# Machine-learning estimates for possibly hypothetical materials

Crystal; Theory; Estimated E_g(second layer) [eV]
GaSb/In0.0625Ga0.9375As0.3125Sb0.6875 on GaSb(110); ML-HSE06 with spin–orbit coupling; 0.283
GaAs/In0.5Ga0.5As0.125P0.875 interface, pseudomorphic on Ge(001); ML-HSE06 with spin–orbit coupling; 1.73
Zn0.1875Cd0.8125Se/In0.5625Al0.0625Ga0.375As interface, pseudomorphic on GaSb(001); ML-HSE06 with spin–orbit coupling; 0.349
In0.25Ga0.75As0.375Sb0.625/Al0.625Ga0.375As0.25Sb0.75 interface, pseudomorphic on InAs(001); ML-HSE06 with spin–orbit coupling; 1.28
In0.3125Ga0.6875As0.25Sb0.75/AlAs0.1875Sb0.8125 interface, pseudomorphic on GaAs0.25Sb0.75(001); ML-HSE06 with spin–orbit coupling; 1.40
Hg0.5Cd0.3125Mg0.1875Se/CdSe0.75Te0.25 on InAs(110); ML-HSE06 with spin–orbit coupling; 1.13
In0.125Al0.75Ga0.125N/In0.375Al0.625N interface, pseudomorphic on Al0.625Ga0.375N(0001); ML-HSE06 with spin–orbit coupling; 2.63
In0.5Ga0.5P/Al0.75Ga0.25P on GaAs(001); ML-HSE06 with spin–orbit coupling; 1.84
InP/In0.75Ga0.25P interface, pseudomorphic on GaAs(001); ML-HSE06 with spin–orbit coupling; 1.61
Al0.75Ga0.25As0.5625Sb0.4375/InAs0.875Sb0.125 interface, pseudomorphic on GaSb(001); ML-HSE06 with spin–orbit coupling; 0.129
In0.125Ga0.875As0.875Sb0.125/AlAs0.5625P0.4375 interface, pseudomorphic on AlP(001); ML-HSE06 with spin–orbit coupling; 1.85
InP/In0.125Al0.8125Ga0.0625As interface, pseudomorphic on GaSb(001); ML-HSE06 with spin–orbit coupling; 1.08
GaP0.375Sb0.625/ZnS0.375Se0.625 interface, pseudomorphic on GaAs(001); ML-HSE06 with spin–orbit coupling; 2.49
Cd0.1875Mg0.8125S/Al0.1875Ga0.8125As on Al0.6875Ga0.3125As(001); ML-HSE06 with spin–orbit coupling; 1.52
In0.375Al0.625As0.25P0.75/Al0.5Ga0.5P interface, pseudomorphic on GaAs(110); ML-HSE06 with spin–orbit coupling; 1.95
In0.3125Al0.6875P/ZnSe interface, pseudomorphic on InP(110); ML-HSE06 with spin–orbit coupling; 1.70
GaAs0.3125P0.5625Sb0.125/Al0.0625Ga0.9375As0.75Sb0.25 interface, pseudomorphic on GaAs(001); ML-HSE06 with spin–orbit coupling; 1.02
In0.1875Al0.125Ga0.6875As/In0.125Al0.875As0.125P0.875 on GaAs(110); ML-HSE06 with spin–orbit coupling; 2.06
MgS/Cd0.25Mg0.75Te interface, pseudomorphic on CdTe(001); ML-HSE06 with spin–orbit coupling; 2.38
GaAs0.875Sb0.125/InP interface, pseudomorphic on InP(001); ML-HSE06 with spin–orbit coupling; 1.38
In0.5Al0.0625Ga0.4375As0.75P0.25/InP interface, pseudomorphic on InP(001); ML-HSE06 with spin–orbit coupling; 1.38
In0.5Ga0.5P/Al0.75Ga0.25As0.6875Sb0.3125 interface, pseudomorphic on GaAs(001); ML-HSE06 with spin–orbit coupling; 1.34
Zn0.4375Cd0.5625Se/Hg0.3125Mg0.6875S0.625Te0.375 interface, pseudomorphic on InP(001); ML-HSE06 with spin–orbit coupling; 1.58
ZnSe0.75Te0.25/In0.25Al0.75P interface, pseudomorphic on InP(001); ML-HSE06 with spin–orbit coupling; 1.72